# Approximate values from a learned model for possibly hypothetical materials

We ran ML-r2SCAN with hybrid band edges on amorphous Ta0.7Al0.3O2.2 on monolayer MoS2 (remark: a learned potential made the glass; this method failed a lab check) and found that its conduction band offset (barrier for electrons) is 1.4 eV.
When amorphous La1O1.29N0.14 on GaN is calculated with ML-r2SCAN with hybrid band edges (remark: a learned potential made the glass; this method failed a lab check), the conduction band offset (barrier for electrons) is 1.2 eV.
When amorphous Ti0.8Ca0.2O1.8 in contact with tungsten disulfide monolayer is calculated with ML-r2SCAN with hybrid band edges (remark: a learned potential made the glass; this method failed a lab check), the conduction band offset (barrier for electrons) is 0.6 eV.
When amorphous B0.5Ga0.5O1.09N0.27 in contact with gallium nitride is calculated with ML-r2SCAN with hybrid band edges (remark: a learned potential made the glass; this method failed a lab check), the conduction band offset (barrier for electrons) is 2.0 eV.
We ran ML-r2SCAN with hybrid band edges on amorphous Si0.9B0.1O1.95 on Ga2AsSb (remark: a learned potential made the glass; this method failed a lab check) and found that its conduction band offset (barrier for electrons) is 4.2 eV.
When amorphous Nb0.8Si0.2O1.6 in contact with gallium nitride is calculated with ML-r2SCAN with hybrid band edges (remark: a learned potential made the glass; this method failed a lab check), the conduction band offset (barrier for electrons) is 0.8 eV.
When amorphous B0.9Al0.1O1.5 in contact with silicon is calculated with ML-r2SCAN with hybrid band edges (remark: a learned potential made the glass; this method failed a lab check), the conduction band offset (barrier for electrons) is 3.5 eV.
When amorphous Ti0.9P0.1O2.05 in contact with gallium nitride is calculated with ML-r2SCAN with hybrid band edges (remark: a learned potential made the glass; this method failed a lab check), the conduction band offset (barrier for electrons) is 0.8 eV.
When amorphous Y0.8Ho0.2O1.5 in contact with gallium nitride is calculated with ML-r2SCAN with hybrid band edges (remark: a learned potential made the glass; this method failed a lab check; 4f levels left out), the conduction band offset (barrier for electrons) is 1.3 eV.
We ran ML-r2SCAN with hybrid band edges on amorphous Sm0.9Y0.1O0.91N0.39 in contact with tungsten diselenide monolayer (remark: a learned potential made the glass; this method failed a lab check; 4f levels left out) and found that its conduction band offset (barrier for electrons) is 1.9 eV.
When amorphous Y0.9Si0.1O1.55 on Si is calculated with ML-r2SCAN with hybrid band edges (remark: a learned potential made the glass; this method failed a lab check), the conduction band offset (barrier for electrons) is 1.8 eV.
When amorphous Ga0.5Ba0.5O1.5Tb0.17 in contact with SiGe is calculated with ML-r2SCAN with hybrid band edges (remark: a learned potential made the glass; this method failed a lab check; 4f levels left out), the conduction band offset (barrier for electrons) is 1.4 eV.
When amorphous Nb0.8Mg0.2O2.2 in contact with SiGe3 is calculated with ML-r2SCAN with hybrid band edges (remark: a learned potential made the glass; this method failed a lab check), the conduction band offset (barrier for electrons) is 0.9 eV.
When amorphous Sc0.7Ge0.3O1.65 on GaN is calculated with ML-r2SCAN with hybrid band edges (remark: a learned potential made the glass; this method failed a lab check), the conduction band offset (barrier for electrons) is 1.7 eV.
We ran ML-r2SCAN with hybrid band edges on amorphous Be0.5Si0.5O1.09N0.27 in contact with 4H-SiC (remark: a learned potential made the glass; this method failed a lab check) and found that its conduction band offset (barrier for electrons) is 2.3 eV.
When amorphous Al0.9Zr0.1O1.55 in contact with indium arsenide is calculated with ML-r2SCAN with hybrid band edges (remark: a learned potential made the glass; this method failed a lab check), the conduction band offset (barrier for electrons) is 3.7 eV.
When amorphous Sn0.6Sc0.4O1.31N0.33 in contact with silicon is calculated with ML-r2SCAN with hybrid band edges (remark: a learned potential made the glass; this method failed a lab check), the conduction band offset (barrier for electrons) is -0.4 eV.
When amorphous Sm0.9Hf0.1O1.55 in contact with gallium nitride is calculated with ML-r2SCAN with hybrid band edges (remark: a learned potential made the glass; this method failed a lab check; 4f levels left out), the conduction band offset (barrier for electrons) is 1.3 eV.
We ran ML-r2SCAN with hybrid band edges on amorphous Ta0.6Sc0.4O2.1 in contact with molybdenum diselenide monolayer (remark: a learned potential made the glass; this method failed a lab check) and found that its conduction band offset (barrier for electrons) is 1.2 eV.
We ran ML-r2SCAN with hybrid band edges on amorphous Sr0.6Ba0.4O1 on GaN (remark: a learned potential made the glass; this method failed a lab check) and found that its conduction band offset (barrier for electrons) is 0.8 eV.
When amorphous Nb0.8Te0.2O2.4 in contact with silicon is calculated with ML-r2SCAN with hybrid band edges (remark: a learned potential made the glass; this method failed a lab check), the conduction band offset (barrier for electrons) is 0.3 eV.
We ran ML-r2SCAN with hybrid band edges on amorphous aluminum tantalate in contact with silicon (remark: a learned potential made the glass; this method failed a lab check) and found that its conduction band offset (barrier for electrons) is 0.9 eV.
When amorphous B0.8Ga0.2O1.5 on 4H-SiC is calculated with ML-r2SCAN with hybrid band edges (remark: a learned potential made the glass; this method failed a lab check), the conduction band offset (barrier for electrons) is 2.2 eV.
We ran ML-r2SCAN with hybrid band edges on amorphous Lu0.5Ca0.5O0.76N0.33 in contact with 4H-SiC (remark: a learned potential made the glass; this method failed a lab check) and found that its conduction band offset (barrier for electrons) is -0.6 eV.